Learned estimates of DFT results for known or invented materials (not calculations):

ML-r2SCAN meta-GGA gives AsGa2Mn6 (P-62m, No. 189) a plasma energy ħω_p of 3.30 eV.
ML-r2SCAN meta-GGA gives Cu2GeMgO4 (C2/c, No. 15) a G-modulus of 63 GPa.
an ML model of a dielectric-dependent hybrid with spin–orbit coupling gives La0.5Bi0.5Al0.25Sc0.75O3/LaScO3 on SrTiO3(001) (remark: this method failed a lab check) a ΔEc (LaScO3 relative to La0.5Bi0.5Al0.25Sc0.75O3) of 1.71 eV.
ML-r2SCAN meta-GGA gives AgBiScTe3 (I4/m, No. 87) a plasma energy ħω_p of 2.87 eV.
ML-r2SCAN meta-GGA gives NaCaAsO4 (P63) an electronic contribution to the dielectric constant of 2.78.
ML-r2SCAN meta-GGA predicts that BaGe2PdZn (I-4m2, No. 119) has a G-modulus of 36.5 GPa.
ML-r2SCAN meta-GGA predicts that amorphous W67Zn33 (remark: a learned potential made the glass) has a per-atom formation energy of 0.42 eV atom⁻¹.
ML-r2SCAN+rVV10 predicts that a (113)-oriented Cs2S5Th2 surface (Cmce, No. 64) has a surface energy of 0.56 J/m².
ML-r2SCAN+rVV10 predicts that the monolayer SnSe/TaC (100) interface has an unrelaxed work of adhesion of 0.85 J/m².
ML-r2SCAN meta-GGA gives In12La2Mn3Ni2 (Amm2, No. 38) a bulk modulus K of 66 GPa.
ML-RPBE gives the (111) surface of Hf2TiRh9 (P4/mmm) a DFT-RPBE adsorption energy E_ads of H of -0.71 eV.
ML-r2SCAN meta-GGA predicts that amorphous TiN (remark: a learned potential made the glass) has a per-atom formation energy of -1.53 eV atom⁻¹.
ML-r2SCAN meta-GGA predicts that the (001) surface of Hf2Si3S (Cmcm) has a vacuum work function of 4.75 eV.
ML-r2SCAN+rVV10 predicts that CuHf3ScTe2Zr2 (P3121, No. 152) has a heat of formation of -0.55 eV atom⁻¹.
ML-HSE06 hybrid DFT predicts that BaAg4PbSi2S8 (C2) has an estimated band gap Eg of 1.71 eV.
ML-r2SCAN+U gives Ba4Cu3F2O6 (I4, No. 79) a CBM effective mass of 1.38 m₀.
ML-r2SCAN meta-GGA gives amorphous Y–Al–Si–Ti–O (16 at.% Y, 13 at.% Al, 7.3 at.% Si, 1.9 at.% Ti and 61.8 at.% O) (remark: a learned potential made the glass) a ΔE_form of -3.39 eV atom⁻¹.
ML-r2SCAN meta-GGA gives a (211)-oriented AuCa6Sr2 surface (Fm-3m, No. 225) a surface energy of 0.48 J/m².
ML-r2SCAN meta-GGA predicts that LiPaO3 (R-3m) has a bulk modulus K of 94 GPa.
ML-r2SCAN with HSE06's shift predicts that amorphous La–Al–O (32.8 at.% La, 7.2 at.% Al and 60 at.% O) (remark: a learned potential made the glass; this method failed a lab check) has an estimated optical band gap Eg from the Tauc plot of 5.10 eV.
ML-r2SCAN+U predicts that GeNa2NiO4 (Pc, No. 7) has an effective mass of a hole (m*h) of 10.5 m₀.
an ML model of the study of a defect (r2SCAN, against HSE06's band edges) predicts that a substitutional gold impurity at the indium site (AuIn) in AlInP2 (P-4m2, No. 115) (remark: further charges may be stable) has an E_form (mid-gap Fermi level, growth conditions favoring the defect) of 1.62 eV.
ML-r2SCAN meta-GGA gives Hf4N5Ta (I4/mmm, No. 139) a G-modulus of 163 GPa.
ML-r2SCAN+rVV10 gives amorphous Ta–Nb–O (16.3 at.% Ta, 12.3 at.% Nb and 71.4 at.% O) (remark: a learned potential made the glass) a mass density of 5.95 g/cm^3.